Estimated by a model fitted to DFT

1. P42/mmc PtS(101) on Pnnm RuP2(001): surrogate r2SCAN+rVV10 W<sub>sep</sub> 1.91 J/m²
2. interface between Pt (001) and YB<sub>2</sub> (10−11): surrogate r2SCAN+rVV10 (remark: this method has passed no lab check, and failed one on pairs that react) W<sub>sep</sub> 4.41 J/m²